Estimates, from a fitted model

For each compound: ML-estimated band gap [electronvolts]; ML-estimated modulus of compression [GPa]; ML-estimated thermal conductivity [W/(m K)]; ML-estimated formation enthalpy [eV/atom]
YInS₃ (yttrium indium sulfide): 2.13, 59, 1.9, -1.54
Na₁.₈₅Li₀.₁₅O (sodium lithium oxide): 3.65, 52, 4.5, -1.49
GaAs₀.₂₄Sb₀.₇₆: 0.66, 60, 11, -0.25
Mg0.9Hg0.1Zn4Se5: 2.65, 61, 2.8, -0.95
GaSbO₃: 3.49, 43.5, 5.3, -1.83
Sn₂ZnSe₃ (tin zinc selenide): 1.10, 38.4, 0.9, -0.53
Cs4ZnH6: 4.10, 10.4, 1.2, -0.31
AgBaPS3 (C2/c): 3.03, 37.9, 0.73, -1.08
CrFe₂Pb₆O₁₂: 1.78, 53, 1.3, -1.43
Sr0.3Cd0.7F2: 7.23, 78, 1.9, -2.96
Al₅P₃Se₃: 2.33, 50.0, 5.6, -0.93
Cs₃Sb₁.₄Bi₀.₆Cl₉: 2.81, 14.4, 0.32, -1.59
Nb₂CuWS₁₀ (niobium copper tungsten sulfide): 1.22, 32.0, 2.6, -0.73
MoCo₂SO₇: 2.79, 54, 2.1, -1.57
Ba4Mg3Ge4S3O12: 4.29, 69, 2.0, -2.54
AgAl₀.₉₆Ga₀.₀₄Te₂ (silver aluminum gallium telluride): 2.17, 44.2, 1.1, -0.43
SnTi₂Se₆ (tin titanium selenide): 0.27, 38.2, 2.6, -0.94
CuSiPdS4 (P21/c): 1.40, 44.7, 2.7, -0.57
I₀.₇Br₀.₃F₅: 3.82, 13.4, 0.73, -1.27
TmBS₃: 2.79, 67, 2.2, -1.41
In₀.₈₉Ni₀.₁₁TaO₄ (indium nickel tantalum oxide): 4.50, 204, 4.6, -2.63
Si₀.₉₄Sn₀.₀₆SbTe₃: 0.56, 31.1, 0.72, -0.15
In₃P₃Pb₂S₁₄: 2.63, 27.7, 0.9, -0.54
Ca0.02LaMg2H7Pd0.98: 1.11, 60, 3.7, -0.45